A fitted model's guesses for possibly hypothetical materials (not simulated directly).

Formula, Space group, Functional, Remark, Result
Pt2Pd4Mg5La5, P-6, ML-r²SCAN, -, estimated Eg 0.00 eV
"a-Ti–Sn–Te–Se (13 at.% Ti, 7 at.% Sn, 37 at.% Te and 43 at.% Se)", -, ML-r²SCAN, a learned potential made the glass, static dielectric constant 23.6